Machine-learning estimates, not calculations

crystal  symmetry  case  method  remark  result
bulk 2H-WS2  -  interstitial Mn and the Mo_W substitutional defect on neighbouring sites  ML-HSE06  -  pair binding energy at total charge 0 0.03 eV
3C-SiC  -  complex of beryllium at a silicon site and an extra, interstitial hydrogen atom  estimated HSE06  -  pair binding energy at total charge 0 2.07 eV
ceria (CeO2)  -  Al on Ce's site next to Si on O's site  ML-HSE06  -  energy lowering upon pairing, Al_Ce(-1) + Si_O(-1) → Al_Ce–Si_O(-2) 1.4 eV
alpha-Al2O3  R-3c  C at a site normally held by O and an interstitial Na atom on neighbouring sites  ML-predicted HSE06  -  charge-conserving binding energy for C_O(-2) + Na_i(+1) → C_O–Na_i(-1) 1.68 eV
α-quartz SiO2  -  diffusing Bi interstitials with charge +5  ML-predicted HSE06  -  migration enthalpy 1.43 eV
wurtzite GaN  -  Re on Ga's site next to Si on Ga's site  ML-HSE06  -  binding energy (positive if they attract) (between neutral defects) 0.74 eV
silicon  -  palladium in place of one silicon atom paired with a C_i interstitial  surrogate HSE06  -  E_B (neutral) 1.6 eV
monoclinic ZrO2  P21/c  O vacancy beside Cu at a Zr site  estimated HSE06  -  energy lowering upon pairing, Cu_Zr(-2) + v_O(+2) → Cu_Zr–v_O(0) 2.03 eV
wurtzite BeO  -  nearest-neighbour pair of the O vacancy and the Si_Be substitutional defect  ML-predicted HSE06  -  binding energy of the pair in charge state +1 2.79 eV
HfO2  Pca21  first-neighbour pair formed by substitutional C on the O site and the B_Hf substitutional defect  ML-HSE06  shallow levels aren't counted  ε(+1/0) referenced to the valence band edge 3.71 eV
HfZrO4  Pc  complex of Ta substituting for Hf and W substituting for Hf, an ordered alloy  ML-estimated HSE06  shallow levels aren't counted  transition level above valence band (-3/-4) 5.36 eV
InP  F-43m  interstitially diffusing Te in charge state 0, zinc-blende  ML-r2SCAN  -  migration energy 0.87 eV
SnO2  -  W interstitial in charge state +1, rutile  ML-estimated r2SCAN  -  migration barrier 1.11 eV
hexagonal La2O3  -  Ag on La's site next to Ge on La's site  estimated HSE06  -  neutral complex dissociation energy 3.42 eV
bulk 2H-MoS2  -  N_S-Sb_Mo pair  estimated HSE06  -  reaction energy gain for N_S(0) + Sb_Mo(-1) + h⁺ → N_S–Sb_Mo(0) 0.38 eV
cubic Sc2O3  -  As on O's site next to P on Sc's site  surrogate HSE06  shallow levels aren't counted  (+7/+5) level measured from the valence band maximum 0.89 eV